README: all listed values are machine-learned estimates of what the stated method would give and should not be cited as calculations or measurements. Some random noise has been added.

Density functional theory with ML-hybrid DFT (HSE06) puts the E_bind (positive if bound) for neutral pair from neutral constituents for an Y-on-Ce substitution neighboring Zn at an interstitial site (Y_Ce–Zn_i) in ceria (CeO2) (Fm-3m, No. 225) at about 1.33 eV.
Within ML-hybrid DFT (HSE06), the neutral-state binding energy for one chlorine atom adsorbed on the sheet directly beside gold on the W sublattice in 1L WS2 comes to about 1.6 eV.
The ML-hybrid DFT (HSE06) functional places the E_bind for neutral defects (positive if bound) for a complex of a substitutional F impurity at the N site and a substitutional In impurity at the B site (F_N–In_B) in h-boron nitride (P6₃/mmc) at 5.38 eV.
Based on ML-hybrid DFT (HSE06), the binding energy (positive if they attract) (between neutral defects) for H on O's site next to interstitial Ru in rutile SnO2 (P42/mnm) is estimated at 2.2 eV.
With exchange and correlation described by ML-hybrid DFT (HSE06), the pairing energy for neutral pair from neutral constituents (isolated defects minus complex) for a pair made of a silver dopant on a hafnium site and an arsenic dopant on an oxygen site (Ag_Hf–As_O) in ferroelectric orthorhombic HfO2 is 3.8 eV.
Q: What is the ML-hybrid DFT (HSE06) binding energy of the complex for neutral defects (> 0 is attractive) for a complex of a cadmium vacancy defect and cadmium-site chromium in zinc-blende cadmium telluride (F-43m)? A: 1.1 eV.
Density functional theory with ML-hybrid DFT (HSE06) puts the association energy for neutral pair from neutral constituents (energy released on pairing) for Br on Se's site next to Te on Se's site in 2H-WSe2 (P63/mmc) at 0.2 eV.
For a complex of substitutional sulfur on the Se site and a single chlorine adatom at nearest-neighbour separation in 1L WSe2 (remark: all defects neutral), the ML-hybrid DFT (HSE06) pair binding energy is 0.9 eV.
We consider a complex of an adsorbed hafnium atom and an adsorbed carbon atom at nearest-neighbour separation in 1L WS2, for which the ML-hybrid DFT (HSE06) binding energy (neutral pair relative to its separate neutral parts, positive if bound) is about 0.87 eV.
